GdGe26Si26P (space group R3m), P_Gd + Gd_P antisite pair, charge: 0 / ML-r2SCAN+rVV10 / energy required to interchange two atoms on nearby lattice sites 3.36 eV
BaAg2S2 (space group I41/amd), Ag and Ba on each other's sites, charge: 0 / ML-r2SCAN+rVV10 / energy required to interchange two atoms on nearby lattice sites 1.83 eV